Estimates, from a fitted model

compound | ML-estimated band gap [eV]
LiK8In3Sb6: 0.81
Cs3Sb1.9Bi0.1Cl9: 2.89
CsEuV2CoO8: 2.14
Bi2Se0.46S2.54: 0.84
Nb3Na3Si2O13: 3.99
Eu3Li2Ge2Se8: 1.98
CsSn0.67Ge0.33Br3: 1.91
Cs0.94K0.06ZrCuSe3: 0.90
Ba0.95Cd0.05S: 3.64
O6RhScSr3: 2.72
AlTe0.68H6C2Se0.32Br3: 2.92
ZnS0.39Se0.61: 2.91
SmKGe2C6: 1.74
AgBiO2: 2.15
PbBaS3: 1.63
Li2PbO2 [C2/c]: 3.06